Estimated by a model fitted to DFT

When the Ru interstitial [0] in Y3Al5O12 (garnet) is calculated with ML-predicted HSE06, the activation energy for migration is 1.03 eV. We ran ML-predicted HSE06 on interstitially diffusing As with charge +3 in anatase TiO2 and found that its hopping barrier for long-range diffusion is 1.42 eV. We ran surrogate r2SCAN on tungsten hopping via vacancies in TaN (P-6m2) (WC-type, on N's site, paired with a vacancy of N) and found that its activation energy for migration is 4.84 eV. We ran ML-estimated r2SCAN on the Be_Sc–V_Sc complex in the -4 charge state in Sc2O3 (Ia-3) (bixbyite) and found that its diffusion barrier is 1.98 eV. When mobile interstitial Nb with charge 0 in ZnTe (F-43m) (zinc-blende) is calculated with ML-predicted HSE06, the migration energy is 1.33 eV. When Co on interstitial sites with charge +1 in zinc-blende GaP is calculated with surrogate r2SCAN, the migration barrier is 0.67 eV. When interstitial vanadium diffusion in aluminum arsenide (singly positive) is calculated with surrogate r²SCAN, the migration barrier is 1.09 eV. When migration of interstitial platinum in LiTaO3 (R3c) (rhombohedral, charge +2) is calculated with estimated HSE06, the migration barrier is 2.22 eV. When the 0 state of Sn atom at an interstitial site in rock-salt MgO is calculated with ML-r2SCAN, the migration enthalpy is 0.68 eV. When the Y_B-V_B pair with charge -3 in cubic BN is calculated with surrogate r2SCAN, the migration energy is 3.75 eV. When Mn_Ge with a neighbouring V_Ge [-3] in GeO2 (rutile) is calculated with estimated r2SCAN, the migration energy is 3.05 eV. We ran ML-estimated r2SCAN on Y_N + V_N complex in ZrN (Fm-3m) (rock-salt) and found that its migration enthalpy is 4.1 eV. We ran estimated r2SCAN on Br migration by the interstitial mechanism in SiO2 (P3221) (α-quartz, charge +1) and found that its activation energy for migration is 0.42 eV. When interstitial Fe atoms in the +1 charge state in orthorhombic YF3 is calculated with estimated HSE06, the migration energy is 0.91 eV. We ran ML-r2SCAN on Ru_Ni–V_Ni pair in Ni (Fm-3m) (fcc) and found that its kinetic barrier to long-range diffusion is 1.4 eV. We ran ML-estimated HSE06 on Se on interstitial sites, q = -2 in monoclinic ZrO2 and found that its migration barrier is 1.92 eV. We ran ML-estimated r2SCAN on Na migration by the vacancy mechanism in BeO (P63mc) (wurtzite, on Be's site, paired with a vacancy of Be, charge -3) and found that its energy barrier for diffusion (excluding formation) is 2.26 eV. We ran ML-predicted r2SCAN on the +3 state of interstitially diffusing W in Al2O3 (R-3c) (corundum) and found that its migration barrier is 3.34 eV. We ran estimated r2SCAN on vacancy-mediated O_Ir (V_Ir partner) in Ir (Fm-3m) (fcc) and found that its migration barrier is 1.65 eV. When interstitial Pt atoms in the +1 charge state in MoS2 (bulk 2H) is calculated with ML-estimated HSE06, the migration barrier is 0.76 eV. When Sr substituting Al and migrating via a Al vacancy carrying total charge -4 in wurtzite AlN is calculated with ML-predicted HSE06, the energy barrier for diffusion (excluding formation) is 2.97 eV. When Co_i in the 0 charge state in 3C-SiC is calculated with estimated HSE06, the rate-limiting migration barrier is 1.81 eV. We ran estimated r2SCAN on the -2 state of Ge substituting Zn and migrating via a Zn vacancy in ZnS (F-43m) (zinc-blende) and found that its long-range migration barrier is 1.61 eV. When the Ru interstitial with charge 0 in GaN (P63mc) (wurtzite) is calculated with ML-estimated r2SCAN, the diffusion barrier is 1.33 eV. We ran ML-predicted HSE06 on interstitial N atoms carrying total charge -1 in In2O3 (Ia-3) (bixbyite) and found that its hopping barrier for long-range diffusion is 1.96 eV. When the interstitial Sb atom in charge state -1 in β-Si3N4 is calculated with ML-estimated r2SCAN, the hopping barrier for long-range diffusion is 0.32 eV. When Cr atom at an interstitial site, q = +1 in C (diamond-cubic) is calculated with surrogate r2SCAN, the migration barrier is 1.96 eV. We ran ML-predicted r2SCAN on diffusing Si interstitials [0] in zinc-blende CdTe and found that its kinetic barrier to long-range diffusion is 0.57 eV. When interstitial vanadium diffusion in zircon-type ZrSiO$_4$ (I4$_1$/amd, tetragonal) (+5 charge state) is calculated with ML-estimated r²SCAN, the migration barrier is 0.91 eV. When Cr atom at an interstitial site carrying total charge +2 in YOF (R-3m) (rhombohedral) is calculated with ML-estimated r2SCAN, the rate-limiting migration barrier is 1.58 eV. When the W interstitial, q = +6 in HfO2 (monoclinic) is calculated with surrogate HSE06, the diffusion barrier is 2.56 eV. We ran ML-estimated r2SCAN on the F interstitial in Au (fcc) and found that its migration enthalpy is 0.31 eV.